amorphous Ge28Se6S66 (at.%); ML-r²SCAN+rVV10 (remark: a learned potential made the glass); mean coordination number (MCN) 3
amorphous Ta86C14 (at.%, mass density 2.257 g cm⁻³); ML-r²SCAN+rVV10 (remark: a learned potential made the glass; the potential biases the coordination); mean coordination number (MCN) 8